Estimates, from a fitted model

Columns: ML-estimated thermal conductivity [W/m·K]; ML-estimated highest phonon frequency [cm⁻¹]
AgYS2: 1.17 300
CsRb2Mn3P4ClO14 (P2/c): 1.46 1200
Zr0.85Y0.15O1.926: 2.14 770
Mg2Ge0.18Si0.82: 4.19 290
Bi5ZrNd3: 8.3 160
Hf2Sm2S7: 1.01 380
TiBaTe3: 0.53 240
BeSb1.977Cr0.023O4: 3.02 910